1. Ibam Ba$_{2}$ZnAs$_{2}$(010) on a Pnma Pd$_{3}$B(001) substrate: ML-r²SCAN+rVV10 (remark: this method failed a lab check) work of interfacial separation 1.6 J m⁻²
2. Fm$\bar{3}$m potassium iodide (100) on a F$\bar{4}$3m gallium antimonide (111)A substrate: ML-r²SCAN+rVV10 (remark: this method failed a lab check) work of interfacial separation 0.3 J m⁻²
3. P$\bar{3}$1m lithium hexafluorozirconate (10$\bar{1}$0) on an I4/mmm xenon difluoride (101) substrate: ML-r²SCAN+rVV10 (remark: this method failed a lab check) work of interfacial separation 0.2 J m⁻²
4. Pmc2$_{1}$ InGaN$_{2}$(010) [wurtzite (10-10)] on a P6$_{3}$/mmc ruthenium(0001) substrate: ML-r²SCAN+rVV10 (remark: this method failed a lab check) work of interfacial separation 2.9 J m⁻²
5. Amm2 potassium niobate (010) on a P6$_{3}$mc cadmium selenide (10$\bar{1}$0) substrate: ML-r²SCAN+rVV10 (remark: this method failed a lab check) work of interfacial separation 0.5 J m⁻²
6. Fm$\bar{3}$m vanadium nitride (100) on a F$\bar{4}$3m zinc sulfide (100) substrate, lattice match 2: ML-r²SCAN+rVV10 (remark: this method failed a lab check) work of interfacial separation 0.9 J m⁻²
7. Amm2 potassium niobate (010) on a Pmn2$_{1}$ Ag$_{3}$PSe$_{4}$(010) substrate, lattice match 2: ML-r²SCAN+rVV10 (remark: this method failed a lab check) work of interfacial separation 0.4 J m⁻²
8. Pnma GdGaO3(100) on I41/a SrAu2O4(112): ML-r²SCAN+rVV10 (remark: this method failed a lab check) work of interfacial separation 2.3 J m⁻²
9. I4$_{1}$/amd BaCu$_{2}$O$_{2}$(001) on a Pca2$_{1}$ hafnium oxide (100) substrate, lattice match 2: ML-r²SCAN+rVV10 (remark: this method failed a lab check) work of interfacial separation 1.5 J m⁻²
10. I4/m Zr$_{5}$Te$_{4}$(110) on a Cmmm Ta$_{5}$B$_{6}$(010) substrate: ML-r²SCAN+rVV10 (remark: this method failed a lab check) work of interfacial separation 2.1 J m⁻²
11. P$\bar{3}$m1 neodymium oxysulfide (01$\bar{1}$1) on a P$\bar{3}$m1 lanthanum oxide (0001) substrate: ML-r²SCAN+rVV10 (remark: this method failed a lab check) work of interfacial separation 1.4 J m⁻²
12. R3m MoS2(0001) on F-43m InAs(111)A: ML-r²SCAN+rVV10 (remark: this method failed a lab check) work of interfacial separation 0.4 J m⁻²
13. Cmm2 V$_{2}$MoO$_{8}$(010) on a Fm$\bar{3}$m copper(111) substrate: ML-r²SCAN+rVV10 (remark: this method failed a lab check) work of interfacial separation 1.6 J m⁻²
14. I$\bar{4}$3m lithium orthoniobate (100) on a P4/nmm thorium oxyselenide (001) substrate: ML-r²SCAN+rVV10 (remark: this method failed a lab check) work of interfacial separation 0.4 J m⁻²
15. Fd$\bar{3}$m YPt$_{2}$(110) on a Fm$\bar{3}$m gold(100) substrate: ML-r²SCAN+rVV10 (remark: this method failed a lab check) work of interfacial separation 3.0 J m⁻²
16. P4$_{2}$/mnm manganese dioxide (110) on a F$\bar{4}$3m zinc sulfide (110) substrate: ML-r²SCAN+rVV10 (remark: this method failed a lab check) work of interfacial separation 0.8 J m⁻²